Estimated by a model fitted to DFT

ML-predicted HSE06 predicts that a complex of an Ag_Hf substitution and an Y atom occupying a Hf site in monoclinic HfO2 has a binding energy (positive if they attract) (Ag_Hf(+1) + Y_Hf(-1) → Ag_Hf–Y_Hf(0)) of 0.81 eV. ML-HSE06 gives a vacant N site beside Ba on the B site in c-BN a binding energy (positive if they attract) (Fermi level at mid-gap) of 4.48 eV. ML-HSE06 predicts that the Ca_Si-Ge_Si pair in diamond cubic Si in Fd-3m has a neutral complex dissociation energy of 0.28 eV. ML-predicted HSE06 gives the S_O-Li_i pair in monoclinic ZrO2 in P21/c an association energy for S_O(0) + Li_i(+1) → S_O–Li_i(+1) of 0.15 eV.